Calculated results with some random noise added

We ran approximate HSE06 on a single Mg atom replacing Al directly beside one F atom in place of a host O atom in alpha-Al2O3 (R-3c) and found that its binding energy (positive if they attract) (F_O(+1) + Mg_Al(0) → F_O–Mg_Al(+1)) is 0.4 eV.
We ran approximate HSE06 on the nearest-neighbour configuration of substitutional Mg on the Si site and C substituting for Si in β-Si3N4 (remark: the host may rearrange around C_Si–Mg_Si(+1)) and found that its stabilization energy of the pair in C_Si(+1) + Mg_Si(0) → C_Si–Mg_Si(+1) is 2.76 eV.
We ran approximate HSE06 on a single N interstitial paired with substitutional Zr on the Al site at nearest-neighbour distance in wurtzite AlN and found that its binding energy (positive if they attract) (Zr_Al(+1) + N_i(0) → Zr_Al–N_i(+1)) is 0.62 eV.
We ran approximate HSE06 on a nearest-neighbor pair of yttrium on the zirconium site and an yttrium atom occupying a zirconium site in HfZrO4 (Pc) (an ordered alloy) and found that its energy gain upon Y_Zr(0) + Y_Zr(0) → Y_Zr–Y_Zr(0) is 0.7 eV.
When P on Si's site next to Sb on Si's site in zinc-blende SiGe (an ordered alloy) is calculated with approximate HSE06 (remark: P_Si(+1) can rearrange into a lower defect), the charge-conserving binding energy for P_Si(+1) + Sb_Si(+1) → P_Si–Sb_Si(+2) is -0.57 eV.
We ran approximate HSE06 on Ca on Hf's site next to S on O's site in monoclinic HfO2 (P21/c) (remark: the host may rearrange around Ca_Hf(0)) and found that its binding energy of the neutral pair is 3.56 eV.
When substitutional Y on the Zr site adjacent to a single Al atom replacing Zr in monoclinic ZrO2 (P21/c) is calculated with approximate HSE06, the binding energy (positive if they attract) (Al_Zr(-1) + Y_Zr(-1) → Al_Zr–Y_Zr(-2)) is 0.03 eV.
When the N_C substitutional defect with Ti substituting for Si as its nearest neighbour in 4H-SiC is calculated with approximate HSE06, the binding energy (positive if they attract) (between neutral defects) is 1.68 eV.
We ran approximate HSE06 on a nearest-neighbor pair of Zn in place of one Si atom and an In atom occupying a Si site in diamond cubic Si (Fd-3m) and found that its binding energy evaluated at the conduction band's bottom is -0.34 eV.
We ran approximate HSE06 on a vacancy on the O sublattice and Ge at a site normally held by Ga on neighbouring sites in β-Ga2O3 and found that its complex binding energy, Ge_Ga(+1) + v_O(0) → Ge_Ga–v_O(+1) is 0.41 eV.
When the Zr_Y substitutional defect as a nearest neighbour of Si on the Y sublattice in bixbyite Y2O3 is calculated with approximate HSE06, the binding energy (positive if they attract) (Si_Y(-1) + Zr_Y(-1) → Si_Y–Zr_Y(-2)) is 0.24 eV.
When Al occupying one B site in the first coordination shell of a single Be atom replacing B in h-BN is calculated with approximate HSE06, the binding energy, neutral complex from neutral partners is 0.63 eV.
We ran approximate HSE06 on Al at a site normally held by Si immediately neighbouring interstitial Cu in α-quartz SiO2 and found that its binding energy with the Fermi level at the valence band's top is 1.03 eV.
We ran approximate HSE06 on F on O's site next to F on O's site in wurtzite ZnO and found that its defect-pair binding energy for F_O(+1) + F_O(+1) → F_O–F_O(+2) is 0.03 eV.
We ran approximate HSE06 on Y occupying one Zr site with La substituting for Zr as its nearest neighbour in zircon, ZrSiO4 and found that its association energy for La_Zr(0) + Y_Zr(-1) → La_Zr–Y_Zr(-1) is 0.47 eV.
When Cd in place of one Ga atom paired with a vacancy on the Ga site in alpha-GaN is calculated with approximate HSE06 (remark: Cd_Ga–v_Ga(0) can rearrange into a lower defect; the host may rearrange around Cd_Ga–v_Ga(0); Cd_Ga–v_Ga can rearrange into a lower defect), the binding energy (attraction positive) for Cd_Ga(-1) + v_Ga(+1) → Cd_Ga–v_Ga(0) is 1.32 eV.
We ran approximate HSE06 on a nearest-neighbor pair of a H_i interstitial and silicon on the hafnium site in hafnon, HfSiO4 and found that its binding energy of the neutral pair is 2.56 eV.
We ran approximate HSE06 on Be on C's site next to interstitial H in diamond and found that its complex binding energy for total charge -1 is 4.3 eV.
We ran approximate HSE06 on a vacant Ti site beside F on the O site in rutile TiO2 (remark: sensitive to the host's soft mode; F_O–v_Ti(+2) can rearrange into a lower defect; the host may rearrange around F_O–v_Ti(+2); a lower state of F_O–v_Ti(+2) may be missing; F_O–v_Ti can rearrange into a lower defect; the host may rearrange around v_Ti(0)) and found that its binding energy (attraction positive) for F_O(+1) + v_Ti(0) + h⁺ → F_O–v_Ti(+2) is 0.66 eV.